{"compound": "triclinic Y3AlO6", "space_group": "P-1", "system": "Ag_{Al} center, in the growth that favours it most", "method": "ML-r2SCAN with HSE06 band edges", "remark": "further charges may be stable", "E_form at the VBM (q = 0) [eV]": 2.5}
{"compound": "Hf4Ta3Hg2B12", "space_group": "P-3m1", "method": "ML-DFT-r2SCAN", "energy width ΔE of the hyperbolic window [eV]": 0.00}